1. Nd2Si3O9 in P6_3/mcm, No. 193: ML-r2SCAN+U+rVV10 elastic shear modulus 43.7 GPa
2. Fr2CaH4 in I4/mmm, No. 139: ML-r2SCAN meta-GGA (remark: without LO-TO splitting) highest Γ-point phonon frequency 1039 cm^-1
3. C11H11NO5Zn in P2_1, No. 4, (021) surface plane, from the bulk band edges: ML-HSE06 hybrid DFT ionization potential 7.11 eV
4. BaPdSe2 in I4_1/amd, No. 141, neutral Vac_{Se}, in the selenium-rich limit: ML-r2SCAN+rVV10 energy of formation 2.50 eV